alpha-zinc thioaluminate | ML-r2SCAN+rVV10 | mean κ_lat at 300 K with no phonon–isotope scattering (r2SCAN phonon BTE): 13.1 W/m-K
MgSiGeP3 [Ama2], temperature: 300 | ML-r2SCAN+rVV10 | mean κ_lat at 300 K with no phonon–isotope scattering (r2SCAN phonon BTE): 13.1 W/m-K
NiCd2F6 [P4_2/mnm, #136], at T = 300 K | ML-r2SCAN+U | lattice contribution to thermal conductivity in the isotopically pure limit: 4.4 W/m-K
Bi2Sb2O7 [P-1], at 300 K | ML-r2SCAN+U | lattice contribution to thermal conductivity in the isotopically pure limit: 1.23 W/m-K
CuMg2Nb2O8 [P2_1/c, #14], at T = 300 K | ML-DFT (r2SCAN) | lattice contribution to thermal conductivity in the isotopically pure limit: 5.6 W/m-K
arsenopyrite-type RuSbS, at T = 300 K | ML-DFT (r2SCAN) | lattice contribution to thermal conductivity in the isotopically pure limit: 23.2 W/m-K
NaAgIn2S4 [Imma, #74] | ML-DFT (r2SCAN) | mean κ_lat at 300 K with no phonon–isotope scattering (r2SCAN phonon BTE): 1.37 W/m-K
BiSc2SbO8 [Cmmm], at 300 K | ML-DFT (r2SCAN) | lattice contribution to thermal conductivity in the isotopically pure limit: 20.5 W/m-K
BaBi4Si3O13 [Cm], temperature: 300 | ML-DFT (r2SCAN) | mean κ_lat at 300 K with no phonon–isotope scattering (r2SCAN phonon BTE): 1.01 W/m-K
LaV3O6 [P6_322, #182], temperature: 300 | ML-DFT (r2SCAN) | mean κ_lat at 300 K with no phonon–isotope scattering (r2SCAN phonon BTE): 10.1 W/m-K
TbFeO3 [Pnma], at 300 K | ML-r2SCAN+U | lattice contribution to thermal conductivity in the isotopically pure limit: 5.7 W/m-K
CaRhIO6 [P-31c], at 300 K | ML-DFT (r2SCAN) | lattice contribution to thermal conductivity in the isotopically pure limit: 11.5 W/m-K